Estimated by a model fitted to DFT

{"formula": "Pt2Si (112)/BaZrO3 (100)", "xc": "surrogate r2SCAN+rVV10", "remark": "this method failed a lab check: work of separation", "interfacial work of separation [J m-2]": 1.28}